Estimates from a network trained on simulations for materials that may not exist:

Formula; Theory; Remark; Hole barrier from the first layer into the second [eV]
junction between Si0.0625Ge0.84375Sn0.09375 and In0.0625Al0.25Ga0.6875As0.4375Sb0.5625, strained to InP (001); ML-HSE06+SOC; this method failed a lab check; 0.31
InAs0.3125P0.6875/AlP on InAs(001); ML-HSE06+SOC; this method failed a lab check; 0.18
In0.4375Al0.5625As0.375Sb0.625/Al0.6875Ga0.3125Sb on GaSb(110); ML-HSE06+SOC; this method failed a lab check; -0.14
junction between InxGa1−xSb (x = 0.6875) and In0.3125Al0.6875As0.9375P0.0625, strained to InP (001); ML-HSE06+SOC; this method failed a lab check; 1.38
junction between InxGa1−xAs (x = 0.8125) and InxAl1−xAs (x = 0.125), strained to In0.25Ga0.75As (110); ML-HSE06+SOC; this method failed a lab check; 0.68
junction between GaP1−xSbx (x = 0.8125) and InxAl1−xP (x = 0.25), strained to GaSb (001); ML-HSE06+SOC; this method failed a lab check; 0.89
junction between InxAl1−xAs (x = 0.8125) and InAs, strained to AlSb (110); ML-HSE06+SOC; this method failed a lab check; -0.03
In0.625Al0.25Ga0.125P/GaAs0.8125P0.1875 on GaAs(001); ML-HSE06+SOC; this method failed a lab check; -0.50
junction between InxAl1−xP (x = 0.0625) and In0.125Ga0.875As0.6875P0.3125, strained to AlP (001); ML-HSE06+SOC; this method failed a lab check; -1.10
In0.25Ga0.75As/In0.5Al0.5As0.3125P0.6875 on GaSb(001); ML-HSE06+SOC; this method failed a lab check; 0.48
Al0.0625Ga0.9375As/Al0.625Ga0.375As on InP0.9375Sb0.0625(110); ML-HSE06+SOC; this method failed a lab check; 0.29
junction between InxAl1−xAs (x = 0.1875) and GaAs, strained to InP (001); ML-HSE06+SOC; this method failed a lab check; -0.53